Surrogate-model predictions

crystal	space group	system	functional	remark	result
zinc-blende InP	-	nearest-neighbour configuration of an interstitial Li atom and substitutional Sn on the In site	ML-predicted HSE06	shallow levels aren't counted	ε(+2/0) measured down from the conduction band edge 0.03 eV
beta-Si3N4	P63/m	Mn on Si's site next to Y on Si's site	ML-HSE06	shallow levels aren't counted	depth of the +1/0 level below the CBM 5.37 eV